Learned estimates of DFT results (not simulated directly)

formula	space group	case	functional	result
orthorhombic FeSe2	Pbca, no. 61	-	ML-r2SCAN+rVV10	directionally averaged lattice thermal conductivity κ_l at 300 K for a monoisotopic composition (Peierls–Boltzmann equation, r2SCAN) 24 W/(m·K)
triclinic ZnCdBi2TeP2Se	P-1, no. 2	temperature: 300 K	ML-r2SCAN	lattice thermal conductivity κ_pure of isotopically pure material 1.6 W/(m·K)
perovskite LaWN3	-	-	ML-r2SCAN+rVV10	directionally averaged lattice thermal conductivity κ_l at 300 K for a monoisotopic composition (Peierls–Boltzmann equation, r2SCAN) 8 W/(m·K)
Cs2Fr2TiTe4	C222	-	ML-r2SCAN+rVV10	directionally averaged lattice thermal conductivity κ_l at 300 K for a monoisotopic composition (Peierls–Boltzmann equation, r2SCAN) 0.27 W/(m·K)
orthorhombic TlCu3ZnS3	Pmm2, no. 25	-	ML-r2SCAN+rVV10	directionally averaged lattice thermal conductivity κ_l at 300 K for a monoisotopic composition (Peierls–Boltzmann equation, r2SCAN) 0.7 W/(m·K)
triclinic Ba2Ca4Ga9Bi3O24	P-1, no. 2	temperature: 300 K	ML-r2SCAN	lattice thermal conductivity κ_pure of isotopically pure material 1.4 W/(m·K)
hexagonal Rh2(TeO3)3	P6_3/m, no. 176	temperature: 300 K	ML-r2SCAN	lattice thermal conductivity κ_pure of isotopically pure material 5 W/(m·K)
rhombohedral SrMgCr2O8	R-3, no. 148	temperature: 300 K	ML-r2SCAN	lattice thermal conductivity κ_pure of isotopically pure material 1.5 W/(m·K)